Rough figures, taken from calculations and perturbed at random

When the (As_Si–Mg_Si) defect complex in α-quartz silica is calculated with approximate HSE06, the binding energy (positive if they attract) (As_Si(+1) + Mg_Si(-1) → As_Si–Mg_Si(0)) is 1.82 eV.
When the (Be_Al–Be_Al) defect complex in wurtzite aluminum nitride (space group P63mc, #186) is calculated with approximate HSE06, the binding energy (positive if they attract) (Be_Al(-1) + Be_Al(0) → Be_Al–Be_Al(-1)) is -0.45 eV.